Estimated by a model fitted to DFT

* orthorhombic V3B4 (001)/orthorhombic arsenic pentoxide (100): ML-estimated r2SCAN+rVV10 (remark: this method failed a lab check: work of separation) work of separation per unit area 3.8 J m⁻²
* monoclinic tantalum diantimonide (10-1)/cubic TbHg (100): ML-estimated r2SCAN+rVV10 work of separation per unit area 2.5 J m⁻²
* WC-type molybdenum phosphide (10-11)/cubic YbHg (110): ML-estimated r2SCAN+rVV10 work of separation per unit area 2.7 J m⁻²
* monoclinic cobalt monogermanide (001)/cubic indium phosphide (100): ML-estimated r2SCAN+rVV10 (remark: this method failed a lab check: work of separation) work of separation per unit area 2.4 J m⁻²
* bcc vanadium (100)/hexagonal dihafnium sulfide (10-12): ML-estimated r2SCAN+rVV10 work of separation per unit area 3.5 J m⁻²
* D03 triiron silicide (110)/orthorhombic molybdenum trioxide (100): ML-estimated r2SCAN+rVV10 (remark: this method failed a lab check: work of separation) work of separation per unit area 2.3 J m⁻²
* hexagonal hafnium diboride (0001)/monoclinic molybdenum dioxide (010): ML-estimated r2SCAN+rVV10 work of separation per unit area 4.1 J m⁻²
* β-W (110)/Chevrel-phase Mo3Te4 (01-12): ML-estimated r2SCAN+rVV10 work of separation per unit area 2.4 J m⁻²